Estimated by a model fitted to DFT

We ran surrogate HSE06 on B on Si's site next to interstitial vanadium (V, which isn't a vacancy) in α-quartz SiO2 in P3221 and found that its Eb (B_{Si}^0 + vanadium_{i}^2+ ⇌ (B_{Si}-vanadium_{i})^2+, positive = bound) is 1.85 eV.

When the Mg-Sc pair (Mg_{C}–Sc_{Si}) in 4H-SiC is calculated with estimated HSE06, the Eb (Mg_{C}^+ + Sc_{Si}^- ⇌ (Mg_{C}-Sc_{Si})^0, positive = bound) is 1.44 eV.

When the Li-Ga pair (Li_{Ga}–Ga_{i}) in hexagonal GaN is calculated with ML-predicted HSE06, the Eb (neutral pair from neutral constituents, positive = bound) is 7.82 eV.

We ran ML-HSE06 on the As-Mn pair (As_{B}–Mn_{i}) in BN in No. 216 and found that its Eb (n-type limit, EF = Ec, positive = bound) is 2.14 eV.

When interstitial Hf diffusion in diamond-cubic Si in No. 227 (charge state +2) is calculated with ML-HSE06, the migration barrier is 2.07 eV.

When the Ta-Te pair (Ta_{Ga}–Te_{As}) in ZB GaAs is calculated with estimated HSE06, the Eb (Ta_{Ga}^0 + Te_{As}^+ ⇌ (Ta_{Ga}-Te_{As})^+, positive = bound) is 0.31 eV.

When a complex of a Sb substitutional and an interstitial vanadium atom in diamond-cubic Ge in No. 227 is calculated with ML-HSE06, the Eb (Sb_{Ge}^+ + vanadium_{i}^0 ⇌ (Sb_{Ge}-vanadium_{i})^+, positive = bound) is 0.16 eV.

When the C-Na pair (C_{O}–Na_{i}) in baddeleyite-type HfO2 is calculated with ML-predicted HSE06 (remark: shallow levels aren't counted), the charge-state transition level (0/-) referenced to the VBM is 2.76 eV.

We ran surrogate r2SCAN on Va_{Au}-mediated Ga_{Au} diffusion in fcc Au in No. 225 and found that its migration barrier is 0.56 eV.

We ran ML-estimated HSE06 on the As-C pair (As_{Al}–C_{Al}) in alpha-Al2O3 in No. 167 and found that its Eb (As_{Al}^2- + C_{Al}^- ⇌ (As_{Al}-C_{Al})^3-, positive = bound) is 2.35 eV.

We ran ML-HSE06 on the As-Ti pair (As_{Ga}–Ti_{Ga}) in monoclinic Ga2O3 and found that its Eb (neutral pair from neutral constituents, positive = bound) is 0.05 eV.

When Cd on Si's site next to P on Si's site in beta-Si3N4 in P63/m is calculated with surrogate HSE06, the Eb (neutral pair from neutral constituents, positive = bound) is 4.98 eV.

When Va_{O}-mediated Te_{O} diffusion in bixbyite In2O3 in No. 206 (charge state 0) is calculated with ML-predicted HSE06, the migration barrier is 3.27 eV.

When the B-Cr pair (B_{Ga}–Cr_{i}) in ZnGaInO4 in No. 10 (an ordered alloy) is calculated with ML-estimated HSE06, the Eb (B_{Ga}^0 + Cr_{i}^3+ ⇌ (B_{Ga}-Cr_{i})^3+, positive = bound) is 1.1 eV.

We ran ML-HSE06 on the Ba-Ba pair (Ba_{Cu}–Ba_{Cu}) in Cu2O in No. 224 and found that its Eb (neutral pair from neutral constituents, positive = bound) is -0.23 eV.

When the Hf-Ti pair (Hf_{Mg}–Ti_{Mg}) in rock-salt MgO is calculated with estimated HSE06 (remark: shallow levels aren't counted), the charge-state transition level (+/0) referenced to the VBM is 5.75 eV.